Properties predicted by machine learning for real and hypothetical materials:

With ML-r2SCAN+D3, we obtain for non-crystalline Ge14As24Te27Se35 (remark: a learned potential made the glass) a per-atom formation energy of -0.01 eV/atom. Calculations on non-crystalline (SiO2)0.98(Al2O3)0.02 with ML-r2SCAN (remark: a learned potential made the glass) yield a per-atom formation energy of -2.92 eV/atom.